Neither calculated nor measured, every value below is a machine-learned model's estimate of what the named method would find. Some random noise has been added.

The relaxed work of separation (impurity left on the energetically preferred surface) that ML-r2SCAN+rVV10 assigns to the Pb(001)/X2 oxyorthosilicate-type Y2SiO5(001) stack with S at a coverage of 1.00 ML between the layers (remark: this method failed a lab check: a work of adhesion's change between two substrates) is 0.7 J/m².
ML-HSE06 predicts the pair binding energy (neutral charge states, negative if unbound) for one F atom in an interstitial position next to one W atom in an interstitial position in SiGe, ordered as zinc blende (the real alloy is random) to be about 1.30 eV.
As for an interface holding O at a coverage of 1.50 ML between La(111) and Hf-ended aluminium diboride-type HfB2(0001) (remark: not checked against measurements), the relaxed work of separation (cost per unit area of detaching the film, with the impurity on the more favourable face) with ML-r2SCAN comes out at 1.2 J/m².
With ML-HSE06, the neutral-pair binding energy (positive when the pair is more stable than its separate neutral parts) for the nearest-neighbour configuration of the Mn interstitial and Li at an interstitial site in SiGe is 0.9 eV.
Property: segregation energy; system: an interstitial Pd atom at the interface of Ge(111) with an overlayer of PtPb4 (remark: an idealized interface); ML-r2SCAN value: about -1.38 eV.
For the N_Ge substitutional defect at the interface of Ge(001) with an overlayer of amorphous HfO2 (remark: an idealized interface; a learned potential made the glass), the segregation energy (final minus initial energy as the dopant leaves the semiconductor interior for the best interface site) expected from ML-r2SCAN is -1.0 eV.
Question: For an interface between HfGa3 and Si(110) containing Sb at a site normally held by Si (remark: an idealized interface), what is the interfacial dopant segregation energy in ML-r2SCAN? Answer: -1.7 eV.
